Formula, Case, Method, Solution energy referenced to the solute's elemental chemical potential [eV]
alpha-tungsten, dilute solid solution of tellurium, ML-r²SCAN, 3.34
face-centered cubic palladium, dilute solid solution of scandium, ML-r²SCAN, -3.69